These calculated values have been blurred a little, so none is exact.

Question: For substitutional Te on the As site at the In<sub>0.5</sub>Al<sub>0.5</sub>As/In<sub>0.5</sub>Ga<sub>0.5</sub>As(001) interface (1.44×10¹⁴ per cm²), what is the partition energy (inside In0.5Al0.5As less inside In0.5Ga0.5As) in approximate r2SCAN? Answer: about 0.2 eV.
The entry for the Ge/Si(001) heterostructure with an interfacial Ge or Si atom replaced by C (1.69×10¹⁴ per cm²) records the approximate HSE06 partition energy (inside Ge less inside Si) as 0.39 eV.
The partition energy (inside AlN less inside GaN) that approximate HSE06 assigns to substitutional Se on the N site at the AlN/GaN(0001) interface (2.85×10¹⁴ per cm²) is 0.73 eV.
The entry for B in place of Ge or Si at the interface of Ge on Si(001) (1.69×10¹⁴ per cm²) records the approximate r2SCAN partition energy (inside Ge less inside Si) as -0.5 eV.
Q: What is the approximate HSE06 partition energy (inside GaP less inside Si) for O_i at the GaP/Si(001) heterointerface (1.69×10¹⁴ per cm²)? A: 1.32 eV.
We report the approximate r2SCAN partition energy (inside Ge less inside Si) for Br_i at the Ge/Si(110) heterointerface (1.59×10¹⁴ per cm²) (remark: another sort of site lies lower) as about -0.10 eV.
We consider P in place of As at the interface of Al0.25Ga0.75As on GaAs(001) (1.56×10¹⁴ per cm²), for which the approximate r2SCAN partition energy (inside Al0.25Ga0.75As less inside GaAs) is about -0.14 eV.
Turning to P substituting for Ge or Si at the interface between Si<sub>0.5</sub>Ge<sub>0.5</sub> and the Ge(001) substrate (1.55×10¹⁴ per cm²) (remark: the alloy is an ordered stand-in), the approximate r2SCAN partition energy (inside Si0.5Ge0.5 less inside Ge) amounts to about -0.38 eV.
The approximate HSE06 value of the partition energy (inside Ge less inside Si0.25Ge0.75) for Ga in place of Ge or Si at the interface of Ge on Si0.25Ge0.75(001) (1.59×10¹⁴ per cm²) (remark: the alloy is an ordered stand-in) is about -0.2 eV.
Note on Li as an interstitial at the interface of GaAs on Ge(001) (1.55×10¹⁴ per cm²): partition energy (inside GaAs less inside Ge) with approximate r2SCAN is about 0.2 eV.
Modelling substitutional Sb on Ge or Si sites at the Ge/Si<sub>0.25</sub>Ge<sub>0.75</sub>(001) interface (1.59×10¹⁴ per cm²) (remark: the alloy is an ordered stand-in) with approximate HSE06, one finds that the partition energy (inside Ge less inside Si0.25Ge0.75) is 0.05 eV.
The approximate HSE06 functional places the partition energy (inside AlAs less inside GaAs) for the Zn-on-Al or Zn-on-Ga substitutional defect at the interface of AlAs on (001) GaAs (1.56×10¹⁴ per cm²) at 0.26 eV.
If approximate r2SCAN is used for the In<sub>0.5</sub>Ga<sub>0.5</sub>P/GaAs(001) heterojunction with an interfacial Cu interstitial (1.56×10¹⁴ per cm²), the resulting partition energy (inside In0.5Ga0.5P less inside GaAs) is -0.3 eV.
